Estimates, from a fitted model

# ML-estimated band gap [eV]; ML-estimated hardness [gigapascals]
Ag0.8Cs0.2Cl 3.36 0.270
MnS0.94Se0.06 2.93 2.15
ZnIn2Se2.85Te1.15 1.73 1.79
Mo0.96Nb0.04S2 (P63/mmc) 1.82 5.7
BaLa2NiO4.97S0.03 2.32 6.0
LaTiIO4 2.58 4.90
Rb1.94K0.06ZrCl6 4.51 0.88
K2AuI4.2Cl0.8O15 2.77 1.93
Ba2CaMoSe6 1.03 2.34
Y6IrO12 1.52 10.2
CsSn0.73Pb0.27I3 1.29 0.467
Zn2SiS3Se 3.52 3.67
Pr(AlSe2)3 2.35 3.09
Na2PdSe10 1.47 0.91
HfH2O 3.21 7.7
SnSe0.8004O0.0696S0.1I0.03 0.93 0.91
GdAl2P7H2O23 7.41 7.2
FeGeN2 (Pna21) 1.71 11.4
K1.92Rb0.08PdSe10 1.52 0.94
Sr2Ni0.61Zn0.39TeO6 3.81 7.1
MoS0.04Se1.96 1.48 3.72
Cs3CdF5 6.83 1.01
Ru3O4F 0.66 11.8
La4Co(BS5)2 1.94 3.76
CsBiSe4 1.30 0.88
CuBi6S9 0.73 1.37
LaZnMo2PO7 1.82 8.5
KMg0.8Zn0.2P 1.90 2.95
Pd0.2Zn0.8Hg3Te2Cl4 2.28 0.71
Cs1.95Rb0.05TeI6 1.51 0.73
Cs8Li2Pt3Br22 1.77 0.82
SnH8C4I3.8Br0.2 1.88 1.09